Approximate values from a learned model for real and hypothetical materials (not first-principles results).

Within ML-r2SCAN+rVV10, monoclinic Ge13H15NO4 [Pm, no. 6] is found to have an electron effective mass m* of 0.84 mₑ.
rhombohedral V10CoSO23 [R-3m, no. 166] was studied in ML-r2SCAN+U, where its electron effective mass m* equals 5.8 mₑ.
Within ML-r2SCAN+U, triclinic NbVF6 [P-1, no. 2] is found to have an electron effective mass m* of 6.7 mₑ.
Within ML-r2SCAN+rVV10, monoclinic C8Li7BrO3 [C2, no. 5] is found to have an electron effective mass m* of 1.79 mₑ.
Within ML-r²SCAN, monoclinic Rb2Li2Tm2Cl5F5 [Cc, no. 9] is found to have an electron effective mass m* of 0.90 mₑ.
Within ML-r2SCAN+rVV10, monoclinic Cs2Hg3O4 [Pm, no. 6] is found to have an electron effective mass m* of 0.85 mₑ.
orthorhombic Rb2LiGa2SbAs2 [Ibam, no. 72] was studied in ML-r2SCAN+rVV10, where its electron effective mass m* equals 0.263 mₑ.
monoclinic C12H10N2PtS2 [C2/c, no. 15] was studied in ML-r2SCAN+rVV10, where its electron effective mass m* equals 4.0 mₑ.
trigonal InCrWO6 [P-31c, no. 163] was studied in ML-r2SCAN+U, where its electron effective mass m* equals 1.54 mₑ.
trigonal PbSi2O6 [P-31m, no. 162] was studied in ML-r2SCAN+rVV10, where its electron effective mass m* equals 0.33 mₑ.
monoclinic Rb3Bi2InS6 [C2/m, no. 12] was studied in ML-r2SCAN+rVV10, where its electron effective mass m* equals 0.46 mₑ.
hexagonal Rb3Mo2Cl9 [P63/mmc, no. 194] was studied in ML-r2SCAN+U+rVV10, where its electron effective mass m* equals 4.0 mₑ.
Within ML-r2SCAN+rVV10, orthorhombic Rb3CuIO2F [Cmcm, no. 63] is found to have an electron effective mass m* of 2.8 mₑ.
Within ML-r2SCAN+rVV10, Ga2SiTe [I-42d] is found to have an electron effective mass m* of 0.34 mₑ.
Within ML-r2SCAN+U, Be3FeO4F [I4/mcm] is found to have an electron effective mass m* of 21.2 mₑ.
Within ML-r2SCAN+rVV10, monoclinic C18H10Cl2N2O4 [P21/c, no. 14] is found to have an electron effective mass m* of 5.6 mₑ.